Estimates, from a fitted model

# ML-estimated thermal conductivity [W m⁻¹ K⁻¹]; ML-estimated hardness [GPa]; ML-estimated volume per atom [Å³]
Ti3Ni3As4 = 4.21, 7.5, 14.46
LaBiO3 = 1.42, 4.2, 16.50
Mg3Ge2Te6 = 1.36, 1.8, 29.4
Cd0.69Hg0.31Te = 1.14, 0.60, 33.5
Br8Fe2Sr = 0.92, 1.0, 30.6
Li0.89InAg0.11Se2 = 2.27, 1.8, 25.0
NbGeB2 = 38.8, 14, 11.26
SrH2O2 = 8.1, 2.5, 11.96
Mn0.9Cd0.1Te = 1.61, 1.2, 26.9
CuZnO = 4.44, 4.1, 12.48
Cu5S3 = 2.84, 1.0, 15.45
Y0.99Nd0.01VO4 = 9.4, 6.8, 13.34
Ho4MoWS2O8 = 2.77, 7.5, 14.00
La3GaO6 = 2.80, 7.6, 15.77
SrSe3 = 1.16, 1.8, 26.2
Ca2TiO4 (I4/mmm, No. 139) = 3.50, 7.2, 12.26
Ca0.85Mg0.15CO3 = 2.46, 3.2, 11.53
Ti3Ni3Sb4 = 4.58, 6.5, 17.22
Rb2Li2SiS4 = 0.96, 1.5, 24.3
TbH12Br3O6 = 1.23, 0.76, 12.19
RbLi2In2Bi3Se9 = 0.490, 1.2, 27.2
Si0.27Ge0.73 = 24.1, 8, 21.9
AlSnS3 (R-3, No. 148) = 1.64, 2.4, 22.3
Cs9Ge2Te5P3Se9 = 0.384, 1.3, 38.1